Estimates for ideal, clean interfaces

Task: estimate the ML-estimated r2SCAN+rVV10 result for orthorhombic ZnAs (100) with a pyrochlore Bi$_{2}$Ru$_{2}$O$_{7}$ (100) overlayer (remark: this method failed a lab check: work of separation).
Answer: work per unit area to separate the interface into two free surfaces 1 J/m2

Q: What does ML-estimated r2SCAN+rVV10 give for Cmcm CrB(010) on Pa-3 PdSb2(100)?
A: The work per unit area to separate the interface into two free surfaces is 2.6 J/m2.

Q: What does ML-estimated r2SCAN+rVV10 give for R-3m LiPb(10-11) on I4/mcm Mo5Si3(100)?
A: The work per unit area to separate the interface into two free surfaces is 2.39 J/m2.

Q: What does ML-estimated r2SCAN+rVV10 give for cubic BN (111)B with a cubic Cu$_{3}$Au (111) overlayer (remark: this method failed a lab check: work of separation)?
A: The work per unit area to separate the interface into two free surfaces is 1.84 J/m2.

Q: What does ML-estimated r2SCAN+rVV10 give for Fm-3m Mg2Ge(110) on P4/nmm CaHCl(001)?
A: The work per unit area to separate the interface into two free surfaces is 0.23 J/m2.

Task: estimate the ML-estimated r2SCAN+rVV10 result for tetragonal SrO$_{2}$ (001) with a monoclinic HfZrO$_{4}$ (001) [ferroelectric hafnia (100)] overlayer.
Answer: work per unit area to separate the interface into two free surfaces 1.12 J/m2

Task: estimate the ML-estimated r2SCAN+rVV10 result for chalcopyrite-type CuPN$_{2}$ (100) with a FeB-type TiB (101) overlayer (remark: this method failed a lab check: work of separation).
Answer: work per unit area to separate the interface into two free surfaces 4.86 J/m2

Task: estimate the ML-estimated r2SCAN+rVV10 result for body-centered cubic Na (111) with a hexagonal C (0001) overlayer.
Answer: work per unit area to separate the interface into two free surfaces 0.59 J/m2

Q: What does ML-estimated r2SCAN+rVV10 give for Pnma Cr3C(010) on Pm-3m MgPd(110)?
A: The work per unit area to separate the interface into two free surfaces is 3.61 J/m2.

Task: estimate the ML-estimated r2SCAN+rVV10 result for I4/m Ti4O5(100) on Pm-3m Pd3Sn(100).
Answer: work per unit area to separate the interface into two free surfaces 2.98 J/m2

Task: estimate the ML-estimated r2SCAN+rVV10 result for P63/mcm Ti5Si3(10-10) on Pbcn CaNb2O6(010) (remark: this method failed a lab check: work of separation).
Answer: work per unit area to separate the interface into two free surfaces 2.43 J/m2

Task: estimate the ML-estimated r2SCAN+rVV10 result for rhombohedral Ba$_{2}$NF (10-14) with an orthorhombic Ru$_{5}$Si$_{3}$ (010) overlayer (remark: this method failed a lab check: work of separation).
Answer: work per unit area to separate the interface into two free surfaces 2.21 J/m2

Q: What does ML-estimated r2SCAN+rVV10 give for orthorhombic FeSe$_{2}$ (101) with a tetragonal TaRu (111) overlayer (remark: this method failed a lab check: work of separation)?
A: The work per unit area to separate the interface into two free surfaces is 2.7 J/m2.

Task: estimate the ML-estimated r2SCAN+rVV10 result for TiSi$_{2}$ (001) [Fddd] with a cubic ScAl$_{3}$ (111) overlayer.
Answer: work per unit area to separate the interface into two free surfaces 2.94 J/m2

Q: What does ML-estimated r2SCAN+rVV10 give for α-ZnAl$_{2}$S$_{4}$ (110) with a cubic Co$_{2}$MnGa (110) overlayer (remark: this method failed a lab check: work of separation)?
A: The work per unit area to separate the interface into two free surfaces is 1.44 J/m2.

Q: What does ML-estimated r2SCAN+rVV10 give for Be (0001) deposited on W-terminated W$_{2}$B (001) (CuAl2 type) (remark: this method has passed no lab check, and failed one on pairs that react)?
A: The reversible work per unit area to separate the interface into two free surfaces is 4.82 J/m2.

Q: What does ML-estimated r2SCAN+rVV10 give for I4/mmm CaO2(001) on P42/mnm MgSb2O6(100)?
A: The work per unit area to separate the interface into two free surfaces is 0.62 J/m2.

Task: estimate the ML-estimated r2SCAN+rVV10 result for B2 TbZn (110) with a L12 TmIn$_{3}$ (110) overlayer.
Answer: work per unit area to separate the interface into two free surfaces 2.04 J/m2

Task: estimate the ML-estimated r2SCAN+rVV10 result for Immm K2PtS2(001) on R-3 SbI3(10-11).
Answer: work per unit area to separate the interface into two free surfaces 0.34 J/m2

Q: What does ML-estimated r2SCAN+rVV10 give for P4/mmm PdHg(111) on Pmmn TaNi3(001)?
A: The work per unit area to separate the interface into two free surfaces is 3.34 J/m2.

Task: estimate the ML-estimated r2SCAN+rVV10 result for cubic ScPtSb (110) with a L12 TmIn$_{3}$ (110) overlayer (remark: this method failed a lab check: work of separation).
Answer: work per unit area to separate the interface into two free surfaces 2.28 J/m2

Q: What does ML-estimated r2SCAN+rVV10 give for cubic Cs$_{2}$TeCl$_{6}$ (110) with a cubic ScNiSb (110) overlayer?
A: The work per unit area to separate the interface into two free surfaces is 1.45 J/m2.

Q: What does ML-estimated r2SCAN+rVV10 give for bcc Cr (111) with a monoclinic TaSe$_{3}$ (10-2) overlayer?
A: The work per unit area to separate the interface into two free surfaces is 2.16 J/m2.

Task: estimate the ML-estimated r2SCAN+rVV10 result for L12 Ni$_{3}$Si (111) with an orthorhombic FeAl$_{3}$Si$_{2}$ (110) overlayer.
Answer: work per unit area to separate the interface into two free surfaces 3.61 J/m2

Q: What does ML-estimated r2SCAN+rVV10 give for rhombohedral LiRhO$_{2}$ (10-14) with a cubic LiBr (100) overlayer?
A: The work per unit area to separate the interface into two free surfaces is 0.72 J/m2.

Task: estimate the ML-estimated r2SCAN+rVV10 result for cubic SrF$_{2}$ (110) with a tetragonal V$_{3}$B$_{2}$ (201) overlayer (remark: this method failed a lab check: work of separation).
Answer: work per unit area to separate the interface into two free surfaces 0.92 J/m2

Task: estimate the ML-estimated r2SCAN+rVV10 result for tetragonal FePt (001) with a tetragonal Mo$_{2}$B (101) overlayer.
Answer: work per unit area to separate the interface into two free surfaces 5.13 J/m2

Task: estimate the ML-estimated r2SCAN+rVV10 result for cubic RbI (100) with a tetragonal VNi$_{3}$ (001) overlayer (remark: this method failed a lab check: work of separation).
Answer: work per unit area to separate the interface into two free surfaces 0.62 J/m2

Task: estimate the ML-estimated r2SCAN+rVV10 result for β-CdUO$_{4}$ (010) with a tetragonal Zr$_{9}$S$_{2}$ (001) overlayer (remark: this method failed a lab check: work of separation).
Answer: work per unit area to separate the interface into two free surfaces 3.41 J/m2

Task: estimate the ML-estimated r2SCAN+rVV10 result for La (111) deposited on TaN (10−11) (ε-TaN structure) (remark: this method has passed no lab check, and failed one on pairs that react).
Answer: reversible work per unit area to separate the interface into two free surfaces 2.97 J/m2

Q: What does ML-estimated r2SCAN+rVV10 give for BaNiO3(10-10) on a LiF(100) substrate?
A: The work per unit area to separate the interface into two free surfaces is 0.44 J/m2.

Q: What does ML-estimated r2SCAN+rVV10 give for P63/mmc Mg(10-10) on Fm-3m ErSb(100)?
A: The work per unit area to separate the interface into two free surfaces is 1.09 J/m2.